Task: estimate the ML-r²SCAN result for Ce<sub>6</sub>HRu<sub>2</sub> in P2<sub>1</sub>/c, #14.
Answer: shear modulus 19.1 GPa

Q: What does ML-r²SCAN+rVV10 give for NbHf5N6 in Pna21?
A: The shear modulus is 180 GPa.